Calculated results with some random noise added

formula  space group  system  theory  remark  result
3C-SiC  F-43m  N–vacancy defect pair (N_{C}–V_{Si})  approximate HSE06  -  transition level below conduction band (0/-1) 0.6 eV
HfZrO4  Pc  Mg–W defect pair (Mg_{Hf}–W_{Hf}), ordered alloy phase  approximate HSE06  -  transition level above valence band (-2/-3) 5 eV
diamond cubic Si  Fd-3m  Zn on Si's site next to interstitial Na  approximate HSE06  -  binding energy (positive if they attract) (Fermi level at the valence band's top) 0.74 eV
cubic Y2O3  -  Hf–Si defect pair (Hf_{Y}–Si_{Y})  approximate HSE06  -  transition level above valence band (+3/+2) 0.48 eV
AlAs  -  Si–vacancy defect pair (Si_{Al}–V_{As})  approximate HSE06  Si_Al–v_As can rearrange into a lower defect  binding energy (positive if they attract) (Si_Al(+1) + v_As(-1) + e⁻ → Si_Al–v_As(-1)) 1.14 eV
wurtzite GaN  P63mc  F on N's site next to a vacancy of Ga  approximate HSE06  -  transition level above valence band (+1/0) 1.22 eV
β-Si3N4  -  interstitial Be (Be_{i}) diffusion, q=+2  approximate r²SCAN  -  migration barrier (along [0 0 1]) 0.48 eV
m-HfO2  -  Ba–Y defect pair (Ba_{Hf}–Y_{Hf})  approximate HSE06  the host may rearrange around Ba_Hf–Y_Hf(+2); the host may rearrange around Ba_Hf(+1); a lower state of Ba_Hf(+1) may be missing; the host may rearrange around Y_Hf(+1)  binding energy (positive if they attract) (Ba_Hf(+1) + Y_Hf(+1) → Ba_Hf–Y_Hf(+2)) 0.52 eV
molybdenite (MoS2)  P63/mmc  P–vacancy defect pair (P_{S}–V_{S})  approximate HSE06  -  binding energy (positive if they attract) (P_S(-1) + v_S(0) → P_S–v_S(-1)) -0.21 eV
hafnon (HfSiO4)  -  La–La defect pair (La_{Hf}–La_{Hf})  approximate HSE06  -  binding energy (positive if they attract) (La_Hf(-1) + La_Hf(0) → La_Hf–La_Hf(-1)) -0.4 eV
α-quartz SiO2  -  interstitial Al (Al_{i}) diffusion, q=+3  approximate r²SCAN  -  migration barrier (along [0 0 1]) 0.05 eV
β-Ga2O3  C2/m  C–Mg defect pair (C_{O}–Mg_{Ga})  approximate HSE06  C_O–Mg_Ga(+5) has rearranged away from the named sites; C_O–Mg_Ga(+5) may not be converged; the host may rearrange around C_O–Mg_Ga(+3); the host may rearrange around C_O–Mg_Ga(+5)  transition level above valence band (+5/+3) 2.05 eV
bcc Ta  -  Ta-vacancy-assisted migration of Ta-site Re  approximate r²SCAN  -  migration barrier (in all three dimensions) 1.95 eV
hexagonal GeO2  -  Al–N defect pair (Al_{Ge}–N_{O})  approximate HSE06  -  binding energy (positive if they attract) (Al_Ge(0) + N_O(+1) → Al_Ge–N_O(+1)) 1.91 eV
zircon-type ZrSiO4  -  N–vacancy defect pair (N_{O}–V_{O})  approximate HSE06  N_O–v_O(+4) may not be converged  binding energy (positive if they attract) (N_O(+2) + v_O(+2) → N_O–v_O(+4)) -0.77 eV
ZnSe  -  Li–N defect pair (Li_{Zn}–N_{Se})  approximate HSE06  the host may rearrange around Li_Zn–N_Se(+1)  binding energy (positive if they attract) (Li_Zn(-1) + N_Se(-1) + 3 h⁺ → Li_Zn–N_Se(+1)) 0.56 eV